These calculated values have been blurred a little, so none is exact

| Compound | Space group | System | Method | Remark | Result |
|---|---|---|---|---|---|
| wurtzite GaN | - | carbon on the nitrogen site next to phosphorus replacing a nitrogen atom | approximate HSE06 | - | transition level above valence band (0/-1) 1.43 eV |
| HfZrO4 | Pc | strontium on the hafnium site beside lanthanum in place of one hafnium atom, an ordered alloy | approximate HSE06 | the host may rearrange around La_Hf–Sr_Hf(+2); the host may rearrange around La_Hf–Sr_Hf(+1) | E(+2/+1) − E_VBM 0.71 eV |
| alpha-quartz SiO2 | - | P on Si's site next to interstitial O | approximate HSE06 | the host may rearrange around P_Si–O_i(-3); P_Si–O_i(-3) may not be converged; at or just beyond a band edge in HSE06 | E(-1/-3) − E_VBM 7.72 eV |
| bulk hexagonal BN | - | B on N's site next to O on N's site | approximate HSE06 | - | ε(+1/0) referenced to the valence band edge 2.48 eV |
| tetragonal rutile SnO2 | - | Nb-on-Sn substitution immediately neighbouring substitutional In on the Sn site | approximate HSE06 | - | ε(+1/0) referenced to the valence band edge 0.21 eV |
| HfO2 | Pca21 | nearest-neighbour pair of a single C atom replacing O and a single Si atom replacing Hf | approximate HSE06 | - | +2/+1 ionization level above the VBM 2.9 eV |
| SiGe, ordered as zinc blende (the real alloy is random) | - | B occupying one Si site directly beside the Ge vacancy | approximate HSE06 | B_Si–v_Ge(-1) can rearrange into a lower defect; B_Si–v_Ge(-2) can rearrange into a lower defect | ε(-1/-2) − E_V 0.68 eV |
| silicon | - | complex of a Pd_Si substitution and an extra, interstitial H atom | approximate HSE06 | - | 0/-1 ionization level above the VBM 0.59 eV |
| c-In2O3 | - | Si_In-Si_In complex | approximate HSE06 | - | thermodynamic charge transition level (+3/+2) from the valence band 0.29 eV |
| diamond-cubic Ge | Fd-3m | nearest-neighbor pair of an O atom at an interstitial site and a S atom occupying a Ge site | approximate HSE06 | at or just beyond a band edge in HSE06 | transition level for 0/-1 relative to the VBM 1.03 eV |
| alpha-Al2O3 | - | C_Al-Ga_Al complex | approximate HSE06 | C_Al–Ga_Al(-1) has rearranged away from the named sites | position of the +1/-1 level above the VBM 4.82 eV |
| rock-salt MgO | - | N on the O sublattice next to substitutional Al on the Mg site | approximate HSE06 | - | +1/0 level, VBM-referenced 1.93 eV |
| hexagonal La2O3 | P-3m1 | missing La atom beside a Sr_La substitution | approximate HSE06 | Sr_La–v_La(+1) can rearrange into a lower defect; the host may rearrange around Sr_La–v_La(+1); a lower state of Sr_La–v_La(+1) may be missing; the host may rearrange around Sr_La–v_La(0) | transition level above valence band (+1/0) 0.44 eV |
| 3C-SiC | - | first-neighbour pair formed by one B atom in place of a host C atom and one Al atom in place of a host Si atom | approximate HSE06 | - | (-1/-2) level measured from the valence band maximum 2.08 eV |
| beta-Ga2O3 | - | Ge_Ga-V_O complex | approximate HSE06 | Ge_Ga–v_O(+3) has rearranged away from the named sites | +3/+1 thermodynamic level (from VBM) 2.24 eV |
| C | Fd-3m | complex of substitutional N on the C site and S at a site normally held by C at nearest-neighbour separation | approximate HSE06 | N_C–S_C(-1) has rearranged away from the named sites; N_C–S_C(-2) has rearranged away from the named sites; at or just beyond a band edge in HSE06 | transition level for -1/-2 relative to the VBM 5.01 eV |